Machine-learning estimates for materials that may not exist.

monoclinic YCuSe₂ in P2/m, monoclinic by ML-HSE06 -> predicted band gap 1.7 eV